Machine-learning estimates, not calculations

formula	theory	remark	interfacial work of separation [J/m2]
Fm-3m PtIn2(110) on P-6m2 WC(10-10)	ML-predicted r²SCAN+rVV10	-	2.46
orthorhombic LaYO3 (001) on a rhombohedral KHoS2 (10-14) substrate	ML-predicted r²SCAN+rVV10	-	1.05
orthorhombic Ag3Sn (001) on a tetragonal SnO (001) substrate	ML-predicted r²SCAN+rVV10	this method failed a lab check: work of separation	0.5
hexagonal TiB2 (0001) on a cubic Nb3Pt (100) substrate	ML-predicted r²SCAN+rVV10	-	5.42
hcp Er (10-10) on a tetragonal Mo5Si3 (101) substrate	ML-predicted r²SCAN+rVV10	-	3.5
Co (0001)–GaN (11−20) interface	ML-predicted r²SCAN+rVV10	this method failed its lab check	2.4
CrB-type NiB (111) on a 413 MAX phase AlTi4N3 (0001) substrate	ML-predicted r²SCAN+rVV10	-	5.06
cubic SrPd2 (100) on a cubic BaNbO3 (100) substrate	ML-predicted r²SCAN+rVV10	-	1.78
Rh (111)–HfGeO4 (112) interface	ML-predicted r²SCAN+rVV10	this method failed a lab check: a work of adhesion's change between two substrates	2
orthorhombic AuSn4 (001) on a hexagonal WSe2 (0001) substrate	ML-predicted r²SCAN+rVV10	this method failed a lab check: work of separation	0.38
orthorhombic BaPd (010) on an orthorhombic Cd2GeAs4 (001) substrate	ML-predicted r²SCAN+rVV10	this method failed a lab check: work of separation	0.93
B2 ErMg (110) on a chalcopyrite CaGeN2 (110) substrate	ML-predicted r²SCAN+rVV10	this method failed a lab check: work of separation	2.39
cubic Nb3Sn (111) on a rhombohedral Bi (0001) substrate	ML-predicted r²SCAN+rVV10	-	1.86
cubic V3Si (110) on a cubic RbCl (110) substrate	ML-predicted r²SCAN+rVV10	this method failed a lab check: work of separation	0.82
Pnma Nb2C(100) on Pm-3m Ca3SnO(100)	ML-predicted r²SCAN+rVV10	this method failed a lab check: work of separation	1.71
hexagonal Hf5Al3N (10-11) on a cubic BAs (110) substrate	ML-predicted r²SCAN+rVV10	this method failed a lab check: work of separation	2.58
Al (001)–Y2Si2O7 (111) interface	ML-predicted r²SCAN+rVV10	this method failed a lab check: a work of adhesion's change between two substrates	0.9
R-3m MoB2(10-11) on R-3m Cs2O(10-14)	ML-predicted r²SCAN+rVV10	this method failed a lab check: work of separation	0.74
orthorhombic Y3TaO7 (110) on an antifluorite Na2O (111) substrate	ML-predicted r²SCAN+rVV10	-	1.16
pyrochlore Bi2Ir2O7 (111) on a hexagonal CaAgAs (10-10) substrate	ML-predicted r²SCAN+rVV10	this method failed a lab check: work of separation	1.82
bcc Na (100) on a monoclinic ZnWO4 (010) substrate	ML-predicted r²SCAN+rVV10	this method failed a lab check: work of separation	0.7
cubic YIr2 (111) on a hexagonal NbSi2 (10-11) substrate	ML-predicted r²SCAN+rVV10	-	4.36
P63/mmc Ru(10-11) on P-3m1 Ta2C(0001)	ML-predicted r²SCAN+rVV10	-	6.18
CaCu5-type ThIr5 (0001) on a cubic YH2 (110) substrate	ML-predicted r²SCAN+rVV10	-	3.39